# Predictions of a model fitted to DFT

- amorphous Hf0.68Al0.32O0.845N0.664: ML-r2SCAN with HSE06's shift (remark: a learned potential made the glass; this method failed a lab check) predicted Tauc-plot optical bandgap 3.6 eV
- CoSn in contact with SiO2: ML-DFT (r2SCAN) (remark: a learned potential made the glass; this method failed a lab check) effective work function 4.3 eV
- Al5 In1 Y4 [P4/mmm, tetragonal]: ML-DFT (r2SCAN) predicted band gap 0.0 eV
- Bi7 Cu2 Y6(100) surface [P2/m, monoclinic]: ML-DFT (r2SCAN) E_vac − EF 4.2 eV
- Cu3 S4 Sc1 [I-42m, tetragonal]: ML-DFT (r2SCAN) rigidity modulus 13 GPa
- crystalline ZrYN2 on amorphous HfSiO4: ML-DFT (r2SCAN) (remark: a learned potential made the glass; this method failed a lab check) effective work function 3.6 eV
- amorphous Ga27Si26Se47: ML-r2SCAN+D3 (remark: a learned potential made the glass) formation energy per atom (ΔEf) -0.4 eV atom⁻¹
- Ir1 Pd2 Rh9 [I4mm, tetragonal]: ML-DFT (r2SCAN) enthalpy of formation 0.0 eV atom⁻¹
- Br8 Sn1 Zr3 [P1, triclinic], Mn_Sn: ML-r2SCAN with HSE06 band edges (remark: further charges may be stable) acceptor level (0/-) above Ev 1.0 eV
- Au1 Ge2 La2 Zn1 [Pmm2, orthorhombic]: ML-DFT (r2SCAN) predicted band gap 0.0 eV
- Co6O [R-3], (11-20) surface: ML-r2SCAN+rVV10 surface formation energy 2.2 J/m^2
- O10 P3 V1 [P2_1/c, monoclinic]: ML-r2SCAN+rVV10 rigidity modulus 30 GPa
- Cu1 S3 Sb1 Sr1(110) surface [Pbam, orthorhombic]: ML-r2SCAN+rVV10 ionisation energy 4.4 eV
- amorphous Si0.42La0.38Y0.11Al0.09O1.022N0.459: an ML model of a learned potential dens. 4.7 g/cm^3
- In3 Mg6 Pt1 [Pnnm, orthorhombic]: ML-DFT (r2SCAN) room-temperature resistivity 17 μΩ cm
- Y36W5MoO72 [P-1]: ML-DFT (r2SCAN) CBM effective mass 15 mₑ
- amorphous Al0.9Hf0.1O1.05Ge0.26 on GaN: ML-r2SCAN with hybrid band edges (remark: a learned potential made the glass; this method failed a lab check) conduction band offset (CBO, barrier for electrons) 1.9 eV
- AgTaO3/SrZrO3 heterojunction, (001) orientation, at the in-plane lattice constant of CaZr0.75Ti0.25O3: an ML model of a dielectric-dependent hybrid + SOC (remark: this method failed a lab check) conduction band offset Ec(second layer) − Ec(first layer) 1.6 eV
- LaSn3 on 4H-SiC(000-1): ML-DFT (r2SCAN) interfacial energy γ 1.4 J/m^2
- amorphous Ge41Sb9Te14Se36: ML-r2SCAN+D3 (remark: a learned potential made the glass) formation energy per atom (ΔEf) -0.1 eV atom⁻¹
- amorphous Ti51Sb49 oxide: ML-hybrid DFT (HSE06) (remark: a learned potential made the glass) predicted E_gap (incl. tail states) 3.8 eV
- I2 O9 Sr3 [R-3c, rhombohedral], neutral v_O, in the oxygen-rich limit: ML-DFT (r2SCAN) energy of formation 1.0 eV
- N3 Sc2 Y1 [P-3m1, trigonal], C_N: ML-hybrid DFT (HSE06) (remark: further charges may be stable) donor level (+/0) above Ev 0.2 eV
- cubic RuSe2(100)/cubic SiGe(110) interface, fit 2: ML-r2SCAN+rVV10 with HSE06 band edges valence band offset Ev(film) − Ev(substrate) -1.2 eV
- GaN(000-1) contacted by Zr2Ga: ML-DFT (r2SCAN) interfacial energy γ -1.5 J/m^2
- Cr7 Fe7 Ir1 Ti1 Y16 [P3m1, trigonal]: ML-DFT (r2SCAN) B0 58 GPa
- Zr3Te [P2]: ML-DFT (r2SCAN) predicted band gap 0.0 eV
- NbFe6B4Mo10P6 [P3]: ML-DFT (r2SCAN) plasma energy ħω_p 1.7 eV
- C23H14O3 [P-1, triclinic]: ML-hybrid DFT (HSE06) predicted band gap 2.7 eV
- F1 H3 K1 O4 P1 [Pbca, orthorhombic]: ML-DFT (r2SCAN) CBM effective mass 0.6 mₑ
- N1 Sc1 Ti3(100) surface [Pm-3m, cubic]: an ML model of the study of adsorption in HSE06+D4 (starting from r2SCAN+rVV10's structures) HSE06+D4 adsorption energy of hydrogen -1.1 eV
- Co15 Fe16 Ni5 [P4/mmm, tetragonal]: ML-DFT (r2SCAN) predicted band gap 0.0 eV